Estimated by a model fitted to DFT

HfZrO4 (Pc), C on O's site next to Li on Zr's site, an ordered alloy
functional: ML-estimated HSE06
remark: shallow levels aren't counted
ε(5+/3+) − E_v: 1.13 eV

molybdenite (MoS2) (#194), (Li_Mo–Nb_Mo) defect complex
functional: surrogate HSE06
complex binding energy (positive means attraction) for Fermi level in the middle of the gap: -0.29 eV

zinc-blende GaP (#216), (Se_P–F_i) defect complex
functional: estimated HSE06
complex binding energy (positive means attraction) for neutral pair from neutral constituents: 2.51 eV

rock-salt ZrN (#225), Re–vacancy pair moving on the N sublattice
functional: surrogate r2SCAN
migration barrier: 3.95 eV

m-HfO2, (Be_Hf–Lu_Hf) defect complex
functional: ML-predicted HSE06
complex binding energy (positive means attraction) for Be_Hf (q = +1) + Lu_Hf (q = -1) → (Be_Hf-Lu_Hf) (q = 0): 1.1 eV

wurtzite ZnO (#186), Ti hopping between interstitial positions, 2+ charge state
functional: ML-r2SCAN
migration barrier: 1.13 eV

tetragonal ZrSiO4 (#141), (Mg_Zr–Sc_Si) defect complex
functional: surrogate HSE06
remark: shallow levels aren't counted
ε(2-/3-) − E_v: 1.85 eV

wurtzite AlN (#186), (Cl_N–Li_Al) defect complex
functional: ML-estimated HSE06
complex binding energy (positive means attraction) for neutral pair from neutral constituents: 9.88 eV

hexagonal La2O3 (#164), (C_O–Y_La) defect complex
functional: estimated HSE06
remark: shallow levels aren't counted
ε(2+/0) − E_v: 3.08 eV

zinc-blende Si0.5Ge0.5 (#216), (In_Si–V_Ge) defect complex, long-range-ordered alloy
functional: ML-HSE06
remark: shallow levels aren't counted
ε(2-/3-) − E_v: 1.1 eV

monoclinic ZrO2 (#14), (W_Zr–Li_i) defect complex
functional: surrogate HSE06
complex binding energy (positive means attraction) for W_Zr (q = 0) + Li_i (q = +1) → (W_Zr-Li_i) (q = +1): 0.18 eV

Cu2O (Pn-3m), N migration by the interstitial mechanism, cuprite, charge +1
functional: estimated HSE06
migration barrier: 1.27 eV

beta-Ga2O3 (C2/m), S on O's site next to Se on O's site
functional: ML-predicted HSE06
complex binding energy (positive means attraction) for S_O (q = 0) + Se_O (q = 0) → (S_O-Se_O) (q = 0): 0.06 eV

ZB GaAs, (Mg_Ga–Ni_i) defect complex
functional: ML-estimated HSE06
complex binding energy (positive means attraction) for Fermi level at the conduction band minimum: 0.22 eV

alpha-CaF2, (N_F–W_Ca) defect complex
functional: estimated HSE06
remark: shallow levels aren't counted
ε(1+/0) − E_v: 3.98 eV

alpha-Al2O3 (R-3c), Cl on O's site next to interstitial Cu
functional: ML-estimated HSE06
complex binding energy (positive means attraction) for neutral pair from neutral constituents: 2.62 eV

4H-SiC (#186), Cu–vacancy pair moving on the Si sublattice, 1+ charge state
functional: ML-predicted HSE06
migration barrier: 4.39 eV

2H-WS2 (#194), (O_S–Ti_W) defect complex
functional: estimated HSE06
remark: shallow levels aren't counted
ε(1-/2-) − E_v: 0.71 eV

hexagonal GeO2, (N_O–Cu_i) defect complex
functional: ML-estimated HSE06
remark: shallow levels aren't counted
E_c − ε(3+/2+): 5.32 eV

β-Si3N4 (P63/m), Zn on Si's site next to interstitial H
functional: ML-predicted HSE06
remark: shallow levels aren't counted
ε(1-/3-) − E_v: 4.8 eV

hexagonal GaN, (Ge_Ga–Be_i) defect complex
functional: estimated HSE06
complex binding energy (positive means attraction) for Ge_Ga (q = +1) + Be_i (q = +2) + 2 e⁻ → (Ge_Ga-Be_i) (q = +1): 0 eV

cubic Y2O3, (C_i–Li_i) defect complex
functional: ML-estimated HSE06
complex binding energy (positive means attraction) for neutral pair from neutral constituents: 2.36 eV

antiferrodistortive SrTiO3, (Mo_Sr–Ni_Ti) defect complex
functional: estimated HSE06
remark: shallow levels aren't counted
ε(2+/1+) − E_v: 1.39 eV

zinc-blende ZnSe (#216), (O_Se–Se_Zn) defect complex
functional: surrogate HSE06
remark: shallow levels aren't counted
acceptor ionization energy (0/1-): 2.01 eV